# Output of a DFT surrogate for possibly hypothetical materials (not first-principles results)

Within ML-r2SCAN+rVV10 with HSE06 band edges, Fe$_3$C(110)/InGaO$_3$(0001) (remark: this method failed a lab check) is found to have a φ$_{Bn}$ of 0.02 eV. Nb(100)/cubic CdS(110) was studied in ML-r2SCAN+rVV10 with HSE06 band edges (remark: this method failed a lab check), where its φ$_{Bn}$ equals 0.11 eV. W$_2$C(010)/tetragonal PbTiO$_3$(100) was studied in ML-r2SCAN+rVV10 with HSE06 band edges (remark: this method failed a lab check), where its φ$_{Bn}$ equals 0.43 eV. Within ML-r2SCAN+rVV10 with HSE06 band edges, Pt(100)/BaZnOS(010) (remark: this method failed a lab check) is found to have a φ$_{Bn}$ of 1.26 eV. Within ML-r2SCAN+rVV10 with HSE06 band edges, NiGe(101)/Sc$_2$S$_3$(111) (remark: this method failed a lab check) is found to have a φ$_{Bn}$ of 0.30 eV. Within ML-r2SCAN+rVV10 with HSE06 band edges, Fm-3m DyH2(111) on P-6m2 InSe(0001) (remark: this method failed a lab check; 4f levels left out) is found to have a φ$_{Bn}$ of 0.13 eV. Al(111)/Li$_3$Sb(110), lattice match 2 was studied in ML-r2SCAN+rVV10 with HSE06 band edges (remark: this method failed a lab check), where its φ$_{Bn}$ equals 0.39 eV. HfN(100)/ZnCl$_2$(010) was studied in ML-r2SCAN+rVV10 with HSE06 band edges (remark: this method failed a lab check), where its φ$_{Bn}$ equals 0.96 eV. RuAl(110)/Cu$_2$HgGeS$_4$(001) was studied in ML-r2SCAN+rVV10 with HSE06 band edges (remark: this method failed a lab check), where its φ$_{Bn}$ equals 0.33 eV. ThN(100)/Zn$_2$SnO$_4$(100) [spinel (110)] was studied in ML-r2SCAN+rVV10 with HSE06 band edges (remark: this method failed a lab check), where its φ$_{Bn}$ equals -0.23 eV. Within ML-r2SCAN+rVV10 with HSE06 band edges, Pt(111)/tetragonal GeO$_2$(100), lattice match 2 (remark: this method failed a lab check) is found to have a φ$_{Bn}$ of 0.29 eV. Within ML-r2SCAN+rVV10 with HSE06 band edges, Im-3m V(100) on P42/mnm MgF2(100) (remark: this method failed a lab check) is found to have a φ$_{Bn}$ of 2.16 eV. Ag(110)/MgO$_2$H$_2$(0001) was studied in ML-r2SCAN+rVV10 with HSE06 band edges (remark: this method failed a lab check), where its φ$_{Bn}$ equals 3.75 eV. P4/mmm NbRu(101) on R3m AlGaZnO4(11-20) was studied in ML-r2SCAN+rVV10 with HSE06 band edges (remark: this method failed a lab check), where its φ$_{Bn}$ equals 0.84 eV. Within ML-r2SCAN+rVV10 with HSE06 band edges, P63/mmc Mg(0001) on Cm AlGa3N4(010) [wurtzite (11-20)] (remark: this method failed a lab check) is found to have a φ$_{Bn}$ of 1.44 eV. Zr$_9$S$_2$(001)/rhombohedral Al$_2$O$_3$(0001) was studied in ML-r2SCAN+rVV10 with HSE06 band edges (remark: this method failed a lab check), where its φ$_{Bn}$ equals 3.61 eV. CoSi(111)/Zr$_2$N$_2$S(0001) was studied in ML-r2SCAN+rVV10 with HSE06 band edges (remark: this method failed a lab check), where its φ$_{Bn}$ equals 0.06 eV. Fm-3m LaH2(110) on P63/mmc CuAlO2(11-20) was studied in ML-r2SCAN+rVV10 with HSE06 band edges (remark: this method failed a lab check), where its φ$_{Bn}$ equals 0.93 eV. Within ML-r2SCAN+rVV10 with HSE06 band edges, Fd-3m ZrMo2(100) on P-421m BaTe3(100) (remark: this method failed a lab check) is found to have a φ$_{Bn}$ of 0.85 eV. Within ML-r2SCAN+rVV10 with HSE06 band edges, LaCd(100)/KMgH$_3$(110) (remark: this method failed a lab check) is found to have a φ$_{Bn}$ of 0.56 eV. Within ML-r2SCAN+rVV10 with HSE06 band edges, HfRu(110)/Sc$_2$O$_2$S(0001) (remark: this method failed a lab check) is found to have a φ$_{Bn}$ of 0.69 eV. Within ML-r2SCAN+rVV10 with HSE06 band edges, PtSi(100)/BaSe$_3$(001) (remark: this method failed a lab check) is found to have a φ$_{Bn}$ of 0.70 eV. Within ML-r2SCAN+rVV10 with HSE06 band edges, ThN(100)/orthorhombic BiVO$_4$(010) (remark: this method failed a lab check) is found to have a φ$_{Bn}$ of 0.36 eV. Within ML-r2SCAN+rVV10 with HSE06 band edges, LaBi(100)/Ga$_2$Te$_5$(121) (remark: this method failed a lab check) is found to have a φ$_{Bn}$ of 0.56 eV. LaCuO$_3$(01$\bar{1}$2)/MgNb$_2$O$_6$(100) was studied in ML-r2SCAN+rVV10 with HSE06 band edges (remark: this method failed a lab check), where its φ$_{Bn}$ equals 2.76 eV. PdHg(101)/InGaO$_3$(0001) was studied in ML-r2SCAN+rVV10 with HSE06 band edges (remark: this method failed a lab check), where its φ$_{Bn}$ equals 0.15 eV. Within ML-r2SCAN+rVV10 with HSE06 band edges, Im-3m Nb(110) on F-43m BeTe(100), fit 2 (remark: this method failed a lab check) is found to have a φ$_{Bn}$ of 1.61 eV. Na(100)/BaMg$_2$As$_2$(0001) was studied in ML-r2SCAN+rVV10 with HSE06 band edges (remark: this method failed a lab check), where its φ$_{Bn}$ equals 0.21 eV. Within ML-r2SCAN+rVV10 with HSE06 band edges, Zr(0001)/GdTaO$_4$(001) (remark: this method failed a lab check; 4f levels left out) is found to have a φ$_{Bn}$ of 1.12 eV. Within ML-r2SCAN+rVV10 with HSE06 band edges, ZrSi(010)/Ca$_2$AsI(0001) (remark: this method failed a lab check) is found to have a φ$_{Bn}$ of 1.00 eV. Within ML-r2SCAN+rVV10 with HSE06 band edges, Zr(0001)/YAlO$_3$(001) (remark: this method failed a lab check) is found to have a φ$_{Bn}$ of 2.62 eV. Within ML-r2SCAN+rVV10 with HSE06 band edges, I41md TaP(001) on I4/mcm KN3(112) (remark: this method failed a lab check) is found to have a φ$_{Bn}$ of 1.74 eV.